README: all listed values are machine-learned estimates of what the stated method would give and should not be cited as calculations or measurements. Some random noise has been added.

The ML-estimated r2SCAN result for the film-substrate work of separation (including relaxation, with the impurity remaining on the surface where it is more stable) of the Mo(110)/X1 oxyorthosilicate-type La2SiO5(-101) interface after the addition of an amount of O equivalent to 0.81 ML (remark: not checked against measurements) is 0.8 J/m².
For the Sn(100)/FeB-type TiSi(001) boundary decorated with S impurities at 1.3e15 cm⁻² (remark: this method has passed no lab check, and failed one on pairs that react), the relaxed film-substrate work of separation at the ML-estimated r2SCAN+rVV10 level of theory is 0.6 J/m2.
The entry for the interface between Sn(100) and V-ended cubic perovskite-type SrVO3(001) containing S at 1.12 monolayer coverage (remark: not checked against measurements) records the ML-estimated r2SCAN work of separation (relaxed separated slabs minus the joined interface, per unit area, with the impurity on its preferred side) as about 0.22 J/m².
In ML-estimated r2SCAN+rVV10, the impurity-modified work of separation associated with a layer of Na(110) on a substrate of SrF2(111) (fluorite structure) with a sheet density of 5.6e14 Cl atoms per cm² sandwiched between them (remark: this method failed a lab check: a work of adhesion's change between two substrates) is about 0.38 J/m2.
The work of separation (relaxed separated slabs minus the joined interface, per unit area, with the impurity on its preferred side) that ML-estimated r2SCAN+rVV10 assigns to Au(001) on SiO2(101) (α-cristobalite structure) with 7.3e14 atoms/cm² of B where the two meet (remark: this method failed a lab check: a work of adhesion's change between two substrates) is about 0.6 J/m2.
Note on the interface between Rh(111) and α-cristobalite-type SiO2(101) containing O at 9.8 atoms per nm² (remark: this method failed a lab check: a work of adhesion's change between two substrates): relaxed separation work with ML-estimated r2SCAN+rVV10 is 0.3 J/m².
Note on Al(001) on C40-type TaSi2(0001) with 5.1e14 C atoms per square centimetre trapped beneath the film (remark: this method has passed no lab check, and failed one on pairs that react): relaxed work of separation with ML-estimated r2SCAN+rVV10 is 2.5 J/m².
In the case of a layer of Sn(100) on a substrate of TaN(11-20) (ε-TaN structure) with B at a dose of 6.7e14 cm^-2 sandwiched between them (remark: not checked against measurements), the relaxed separation energy per unit area from ML-estimated r2SCAN is 1.2 J/m2.
The ML-estimated r2SCAN+rVV10 data give the work of separation for Hf-ended SrHfO3(101) (orthorhombic perovskite structure) coated with V(110), with 5.3 C atoms per square nanometre at the boundary (remark: this method failed a lab check: a work of adhesion's change between two substrates) as 1.83 J/m2.
